Machine-learning estimates, not calculations

Formula; Functional; Work of separation [J/m²]
Fm-3m DyH2(111) on Im-3m K(110); ML-predicted r²SCAN+rVV10; 0.49